We used a machine-learned model to estimate what the named method would give for every value below; these are not calculations or measurements. Some random noise has been added.

For a system consisting of the TiN(001)/Ti-ended TiB2(0001) (aluminium diboride structure) junction incorporating O at 9.5 atoms per nm² (remark: this method has passed no lab check, and failed one on pairs that react), the surrogate r2SCAN+rVV10 relaxed adhesion energy (work per area to split the interface, minimized over which surface keeps the impurity) is 1.6 J/m².
For reference, the surrogate HSE06 complex binding energy (sum of the two neutral formation energies minus that of the neutral pair) for Sn at a site normally held by W next to an extra Ru atom on the monolayer in monolayer WSe2 is 3.0 eV.
The surrogate HSE06 prediction for the neutral-pair binding energy of a single Zr interstitial with the Na-on-Zn substitution as its nearest neighbour in InGaZnO4 (P2/m) is 4.3 eV.
The interstitial trapping energy (energy before capture minus energy after, neutral charge states throughout) that surrogate HSE06 assigns to an interstitial Li atom added to the vacancy-centred S3V cluster in Si is 2.0 eV.
At the surrogate r2SCAN+rVV10 level, the work of adhesion (energy per area to part the interface into relaxed surfaces, leaving the impurity where the energy is lower) for B-ended aluminium diboride-type MgB2(0001) coated with Mg(0001), with 14.0 C atoms per square nanometre at the boundary (remark: this method has passed no lab check, and failed one on pairs that react) is 2.4 J/m².
Checked the surrogate r2SCAN segregation energy per dopant atom for interstitial F at the Nb/Ge(001) interface (remark: an idealized interface) and got about -1.27 eV.
If you need the defect-pair binding energy for the O vacancy and a vacancy on the Ti sublattice side by side in rutile TiO2 (remark: all defects neutral), surrogate HSE06 gives 5.09 eV.
When H occupying one O site and the Ru-on-Ti substitution on neighbouring sites in SrTiO3 is treated with surrogate HSE06, the pair stabilization energy (energy saved by combining two neutral defects into a neutral complex) is about 1.13 eV.
For the Pd_i defect at the buried interface of amorphous Al0.6Ti0.4O1.7-covered Si(001) (remark: an idealized interface; a learned potential made the glass), the segregation energy (minimum dopant energy over interface sites minus its energy within the semiconductor) expected from surrogate r2SCAN is -0.2 eV.
At the surrogate r2SCAN level, the interfacial work of separation for a film of In(101) on ZrSi2(001) (C49 structure) with 1.1e15 atoms/cm² of C at the interface (remark: not checked against measurements) is 0.3 J/m2.
System: the CuPd(110)/PtCoO2(01-12) (delafossite structure) junction incorporating B at a dose of 9.7e14 cm^-2 (remark: this method has passed no lab check, and failed one on pairs that react); functional: surrogate r2SCAN+rVV10; relaxed film-substrate work of separation: 3.1 J/m2.
Using surrogate r2SCAN, we find that the best-site segregation energy (interface minus semiconductor interior) for B occupying one Si site at the boundary between Si(001) and a film of CoAl (remark: an idealized interface) is -0.5 eV.
Surrogate r2SCAN+rVV10 puts the work of separation (relaxed separated slabs minus the joined interface, per unit area, with the impurity on its preferred side) for the La(111)/B-ended aluminium diboride-type ZrB2(0001) stack with 3.8 atoms of S per square nanometre between the layers (remark: this method has passed no lab check, and failed one on pairs that react) at about 4.3 J/m².
Surrogate HSE06 predicts the total cluster binding energy for a single CTeV defect in silicon (remark: all defects neutral) to be 4.0 eV.
